Formula & Functional & Areal energy density of the interface [J m-2] \\
\hline
Cr3Si on top of ZnO (0001) & ML-r²SCAN & 1.05 \\
La on top of β-Ga2O3 (001) & ML-r²SCAN & -6.00 \\
Ti3Au on GaAs(001) & ML-r²SCAN & 0.05 \\
Zr3Cu4Si2 on top of GaAs (001) & ML-r²SCAN & 0.27 \\
PdGe on top of GaN (000-1) & ML-r²SCAN & 1.57 \\
HfRh on top of GaSb (110) & ML-r²SCAN & 0.30 \\
NbIr on top of 4H-SiC (0001) & ML-r²SCAN & 1.08 \\
YZn on N-terminated diamond(110) & ML-r²SCAN & 4.01 \\
Au3In on top of Cd2SeTe (110) & ML-r²SCAN & 0.38 \\
Sc2Pt on GaP(001) & ML-r²SCAN & -0.45 \\
Hf3Si2 on top of AlGaN2 (0001) & ML-r²SCAN & 0.11 \\
NbIr3 on top of GaN (10-10) & ML-r²SCAN & 2.28 \\